# Approximate values from a learned model for real and hypothetical materials

Crystal & Space group & Case & Method & Antisite pair formation energy (nearby sites) [eV] \\
\hline
Mn2CoGe (manganese cobalt germanide) & F-43m & cobalt–manganese anti-site defect pair, charge: 0 & ML-DFT-r2SCAN & 0.0 \\
Zr2MnN & P63/mmc & Mn and Zr on each other's sites, charge: 0 & ML-DFT-r2SCAN & 1.9 \\
C4 Ca1 O12 Sr3 & R32 & calcium–strontium anti-site defect pair, charge: 0 & ML-DFT-r2SCAN & 0.1 \\
AlRhO3 (aluminum rhodium oxide) & P63/mmc & rhodium–oxygen anti-site defect pair, charge: 0 & ML-r2SCAN+rVV10 & 9.8 \\
Ga2TiO5 (gallium titanium oxide) & Cmcm & gallium–titanium anti-site defect pair, charge: 0 & ML-DFT-r2SCAN & 0.6 \\
BaLiAs (barium lithium arsenide) & P63/mmc & lithium–arsenic anti-site defect pair, charge: 0 & ML-r2SCAN+rVV10 & 3.5 \\
Al8 As9 Fe1 O36 & C2 & arsenic–iron anti-site defect pair, charge: 0 & ML-r2SCAN+U & 2.1 \\
Sr3InC & Pm-3m & In and Sr on each other's sites, charge: 0 & ML-DFT-r2SCAN & 2.5 \\
platinum dioxide (PtO2) & R-3m & platinum–oxygen anti-site defect pair, charge: 0 & ML-r2SCAN+rVV10 & 6.8 \\
Ni3RuSb3 (nickel ruthenium antimonide) & P21/c & nickel–ruthenium anti-site defect pair, charge: 0 & ML-DFT-r2SCAN & 0.2 \\
IrSbS & P213 & Ir and Sb on each other's sites, charge: 0 & ML-DFT-r2SCAN & 5.5 \\
Co3 Cr1 Ir1 Ru5 Zr6 & I-4 & chromium–ruthenium anti-site defect pair, charge: 0 & ML-DFT-r2SCAN & 0.1 \\
Y3B2 (yttrium boride) & P4/mbm & boron–yttrium anti-site defect pair, charge: 0 & ML-DFT-r2SCAN & 5.2 \\
palladium monosilicide (PdSi) & Pnma & palladium–silicon anti-site defect pair, charge: 0 & ML-DFT-r2SCAN & 1.8 \\
ThV4O12 (thorium vanadium oxide) & Pbcn & vanadium–thorium anti-site defect pair, charge: 0 & ML-DFT-r2SCAN & 3.4 \\
intermetallic Ba6Mg23 & Fm-3m & barium–magnesium anti-site defect pair, charge: 0 & ML-DFT-r2SCAN & 1.4 \\
BaNiSb (barium nickel antimonide) & P-6m2 & nickel–antimony anti-site defect pair, charge: 0 & ML-r2SCAN+rVV10 & 1.9 \\
intermetallic YRh2Ga2 & I4/mmm & rhodium–gallium anti-site defect pair, charge: 0 & ML-DFT-r2SCAN & 2.1 \\
Ge1 O6 Sr2 Zr1 & I4/m & germanium–zirconium anti-site defect pair, charge: 0 & ML-DFT-r2SCAN & 0.7 \\
Cs2UTe5 (cesium uranium telluride) & Pbam & uranium–cesium anti-site defect pair, charge: 0 & ML-r2SCAN+rVV10 & 2.1 \\
O1 Te2 Ti2 & I4/mmm & titanium–tellurium anti-site defect pair, charge: 0 & ML-DFT-r2SCAN & 5.4 \\
Cd(O2)Cl2 & C2/m & Cl and Cd on each other's sites, charge: 0 & ML-DFT-r2SCAN & 3.3 \\
BaRu2As2 (barium ruthenium arsenide) & I4/mmm & arsenic–ruthenium anti-site defect pair, charge: 0 & ML-DFT-r2SCAN & 5.0 \\
Ge1 Mg1 Sb1 Si1 Y4 & I4/mcm & silicon–germanium anti-site defect pair, charge: 0 & ML-DFT-r2SCAN & 0.2 \\